These calculated values have been blurred a little, so none is exact

[approximate HSE] aluminum arsenide, interstitial vanadium diffusion, 2+ charge state, unpaired electrons: 3: 3D migration barrier = 2.22 eV
[approximate r2SCAN] quartz-type GeO2, N on the O site paired with a O vacancy with charge -1 (remark: At the highest saddle the closed shell isn't the lowest electronic state): diffusion barrier (in all three dimensions) = 3.43 eV
[approximate HSE06] SnO2, Hf on Sn moving with a neighbouring V_Sn, q = -4, rutile (remark: r2SCAN's barrier changed by -0.36 eV from the smaller supercell to the larger, so it may not be converged in the cell's size): kinetic barrier to long-range diffusion (along [0 0 1]) = 3.45 eV
[approximate r2SCAN] wurtzite AlN, interstitial Cl, q = -1 (remark: r2SCAN's barrier changed by +0.32 eV from the smaller supercell to the larger, so it may not be converged in the cell's size): migration barrier (within the (0 0 1) plane) = 1.02 eV
[approximate r2SCAN] BN in P63/mmc, migration of interstitial C, hexagonal, charge -2: migration enthalpy (within the (0 0 1) plane) = 0.99 eV
[approximate HSE06] Al2O3 in C2/m, Pt(i)(+2), θ-phase: energy barrier for diffusion (excluding formation) (along [0 1 0]) = 0.91 eV
[approximate HSE06] ZrO2, interstitial B atom with charge +3, tetragonal (remark: With this defect the whole of the smaller supercell can distort from the tetragonal structure, and fall in r2SCAN by 0.2 eV): activation energy for migration (within the (0 0 1) plane) = 1.46 eV
[approximate r2SCAN] β-Ga2O3, Y on Ga moving with a neighbouring V_Ga in charge state -3 (remark: r2SCAN's barrier changed by +0.34 eV from the smaller supercell to the larger, so it may not be converged in the cell's size; In r2SCAN a form with the empty site further from the guest, or the host further rearranged, lies up to 0.2 eV below the lowest compact form): migration barrier (along [0 1 0]) = 1.94 eV
[approximate HSE06] InGaAs2 in P-4m2, Se_As-V_As pair with charge +2, ordered zinc-blende (remark: The guest and the vacancy have formal charges of one sign, so they may repel, and be kept together only by the definition): rate-limiting migration barrier (within the (0 0 1) plane) = 2.94 eV
[approximate r2SCAN] bulk 2H-WSe2, Fe interstitial in charge state +1, unpaired electrons: 3: activation energy for migration (within the (0 0 1) plane) = 0.58 eV
[approximate HSE06] HfSiO4 in I41/amd, migration of interstitial zinc, zircon-type, charge 0: migration enthalpy (along [0 0 1]) = 0.47 eV
[approximate r2SCAN] bixbyite In2O3, W_int(+6) (remark: r2SCAN's barrier changed by -1.14 eV from the smaller supercell to the larger, so it may not be converged in the cell's size; In r2SCAN a form with the displaced host atom further from the guest, or the host further rearranged, lies up to 1.2 eV below the lowest compact form): kinetic barrier to long-range diffusion (in all three dimensions) = 1.38 eV
[approximate r2SCAN] zinc-blende ZnTe, Ga on interstitial sites in the +1 charge state: hopping barrier for long-range diffusion (in all three dimensions) = 0.89 eV
[approximate r2SCAN] 3C-SiC, Na(i), q = +1: migration barrier (in all three dimensions) = 1.49 eV
[approximate HSE06] GaN, Na in interstitial configuration [+1], wurtzite: migration barrier (along [0 0 1]) = 2.49 eV
[approximate HSE06] ZnSe in F-43m, interstitial In atoms in the +3 charge state, zinc-blende: energy barrier for diffusion (excluding formation) (in all three dimensions) = 1.8 eV
[approximate HSE06] LaAlO3 in R-3c, antimony migration by the interstitial mechanism, rhombohedral, charge +3: migration barrier (in all three dimensions) = 1.56 eV
[approximate r2SCAN] YF3, N(i) with charge -3, orthorhombic (remark: r2SCAN's barrier changed by +0.31 eV from the smaller supercell to the larger, so it may not be converged in the cell's size): migration barrier (along [0 0 1]) = 0.98 eV
[approximate r2SCAN] Al in Fm-3m, Re on Al moving with a neighbouring V_Al, fcc (remark: The lowest form has the vacancy as far from the guest as the definition allows, so they may repel, and be kept together only by the definition): diffusion barrier (in all three dimensions) = 3.42 eV
[approximate r2SCAN] GaAs, +1 state of Au on interstitial sites, zinc-blende: migration barrier (in all three dimensions) = 0.45 eV
[approximate r2SCAN] Y2O3, interstitial Ge, q = 0, bixbyite: long-range migration barrier (in all three dimensions) = 0.64 eV
[approximate HSE06] anatase TiO2, vacancy-assisted Zr on Ti sites (with V_Ti) [-4] (remark: The r2SCAN search in 96 sites also met a path whose top is at only about 2.0 eV): activation energy for migration (in all three dimensions) = 2.72 eV
[approximate r2SCAN] Ta, F on interstitial sites, bcc: migration enthalpy (in all three dimensions) = 0.6 eV
[approximate r2SCAN] Sc2O3 in Ia-3, interstitial Sb in the +5 charge state, bixbyite (remark: r2SCAN's barrier changed by +0.54 eV from the smaller supercell to the larger, so it may not be converged in the cell's size): migration barrier (in all three dimensions) = 3.18 eV
[approximate HSE06] zinc-blende InP, N_P–V_P pair [-1]: activation energy for migration (in all three dimensions) = 2.47 eV
[approximate r2SCAN] TiSi2 in Fddd, Ru migration by the vacancy mechanism, C54, on Ti's site, paired with a vacancy of Ti: migration energy (along [0 1 1]) = 5.04 eV
[approximate r2SCAN] GaP in F-43m, Hf_Ga with a neighbouring V_Ga [-2], zinc-blende: kinetic barrier to long-range diffusion (in all three dimensions) = 2.04 eV
[approximate r2SCAN] WS2 in P63/mmc, Na interstitial [+1], bulk 2H (remark: r2SCAN's barrier changed by -0.16 eV from the smaller supercell to the larger, so it may not be converged in the cell's size): migration energy (within the (0 0 1) plane) = 0.99 eV
[approximate r2SCAN] wurtzite ZnO, S_int^+2: migration barrier (within the (0 0 1) plane) = 0.74 eV
[approximate HSE06] Si in Fd-3m, H migration by the interstitial mechanism, diamond-cubic, charge +1: migration barrier (in all three dimensions) = 0.72 eV